{"formula": "tetragonal Sr3PbF8", "sg": "I4/mmm", "xc": "ML-r²SCAN shifted to the HSE06 gap", "V-number": 61.2}
{"formula": "monoclinic Ca2(OH)3Cl", "sg": "P21/m", "xc": "ML-r²SCAN+rVV10 shifted to the HSE06 gap", "V-number": 57.9}
{"formula": "orthorhombic W3SO12", "sg": "Imm2", "xc": "ML-r²SCAN shifted to the HSE06 gap", "V-number": 16.5}
{"formula": "Fr2KGdCl6", "sg": "Fm-3m", "xc": "ML-r²SCAN+rVV10 shifted to the HSE06 gap", "V-number": 56.5}
{"formula": "Ta2Mo2O11", "sg": "C2/m", "xc": "ML-r²SCAN shifted to the HSE06 gap", "V-number": 20.8}
{"formula": "trigonal NaInSiF6", "sg": "P312", "xc": "ML-r²SCAN shifted to the HSE06 gap", "V-number": 29.0}
{"formula": "triclinic PtSe2F", "sg": "P-1", "xc": "ML-r²SCAN+rVV10 shifted to the HSE06 gap", "V-number": 6.10}
{"formula": "tetragonal AgSbF4", "sg": "I4/mcm", "xc": "ML-r²SCAN shifted to the HSE06 gap", "V-number": 28.3}
{"formula": "orthorhombic Mg4Si7O18", "sg": "Cccm", "xc": "ML-r²SCAN shifted to the HSE06 gap", "V-number": 83}
{"formula": "tetragonal Fr3GdF6", "sg": "I4/m", "xc": "ML-r²SCAN shifted to the HSE06 gap + SOC", "V-number": 79}
{"formula": "Rb2CuTaS4", "sg": "Fddd", "xc": "ML-r²SCAN+rVV10 shifted to the HSE06 gap", "V-number": 14.0}
{"formula": "monoclinic CuC6O2N6H8", "sg": "C2/m", "xc": "ML-r²SCAN+rVV10 shifted to the HSE06 gap", "V-number": 39.0}
{"formula": "monoclinic Al3Sn2F17", "sg": "C2", "xc": "ML-r²SCAN shifted to the HSE06 gap + SOC", "V-number": 87}
{"formula": "monoclinic C4H14N2O11Ba2U", "sg": "C2/c", "xc": "ML-r²SCAN+rVV10 shifted to the HSE06 gap", "V-number": 46.7}
{"formula": "KHS2O7", "sg": "Cm", "xc": "ML-r²SCAN shifted to the HSE06 gap", "V-number": 82}
{"formula": "Lu2SnO2S3", "sg": "Pnma", "xc": "ML-r²SCAN shifted to the HSE06 gap", "V-number": 13.5}
{"formula": "orthorhombic Ba8HfZr7O24", "sg": "Cmc21", "xc": "ML-r²SCAN shifted to the HSE06 gap", "V-number": 36.3}
{"formula": "rhombohedral Ga2GeTiO6", "sg": "R3", "xc": "ML-r²SCAN shifted to the HSE06 gap", "V-number": 15.3}
{"formula": "orthorhombic BaMnO(BO3)", "sg": "Pnma", "xc": "ML-r²SCAN+U shifted to the HSE06 gap", "V-number": 26.1}
{"formula": "orthorhombic La2Mo2WO12", "sg": "C222", "xc": "ML-r²SCAN shifted to the HSE06 gap", "V-number": 30.1}
{"formula": "Ni5Cr2O2(PO4)4", "sg": "C2", "xc": "ML-r²SCAN+U shifted to the HSE06 gap", "V-number": 20.7}
{"formula": "(C12H14N2)Br2", "sg": "Cc", "xc": "ML-r²SCAN+rVV10 shifted to the HSE06 gap", "V-number": 16.6}
{"formula": "monoclinic Zn(HSO3)2", "sg": "P21/c", "xc": "ML-r²SCAN shifted to the HSE06 gap", "V-number": 55.9}
{"formula": "monoclinic LiNi2Ta3O10", "sg": "P21/m", "xc": "ML-r²SCAN+U shifted to the HSE06 gap", "V-number": 31.9}